Estimates, from a fitted model

For each compound: ML-estimated high-frequency relative permittivity; ML-estimated thermal conductivity [W/(m K)]; ML-estimated θ_D [K]
TiO1.9B0.1, 5.9 2.62 635
CoSi2O5 (C2/c), 2.9 4.69 606
YAgS2, 6.1 1.17 244
Ba3Li4Si2N6 (C2/m), 5.0 2.55 401
VCl5, 4.3 1.28 169
Tc4BaO15, 3.9 1.99 230
Cs2Cr3F11, 2.3 1.66 305
NaLiBr2, 2.8 1.41 231